Surrogate-model predictions for materials that may not exist

According to ML-r²SCAN, Ca5NiPd2Rh2 (space group P4/mmm) has a shear modulus of 27.0 GPa. At the ML-r²SCAN level, MgZn3O4 (space group R3m) shows a shear modulus of 43.9 GPa. According to ML-HSE06 with spin-orbit coupling where it matters, over all directions, YBiSc2S6 (space group R3) (carriers: electrons) has a mean electron mass of 1.42 electron masses. According to ML-r2SCAN+rVV10 with HSE06 band edges, substitutional vanadium on the copper site in CuIn3P2Se2 (space group P-4m2) (remark: further charges may be stable) has a transition level above valence band (0/-1) of 1.08 eV.